Surrogate-model predictions

With surrogate HSE06, we obtain for interstitial C and Si substituting for Hf on neighbouring sites in HfO2 (Pca21) a binding energy (positive if they attract) (Si_Hf(0) + C_i(0) → Si_Hf–C_i(0)) of 2.05 eV. Calculations on a nearest-neighbor pair of interstitial Cu and an extra, interstitial C atom in 4H-SiC (P63mc) with ML-predicted HSE06 (remark: shallow levels aren't counted) yield a +1/0 transition level relative to the CBM (downward) of 1.47 eV.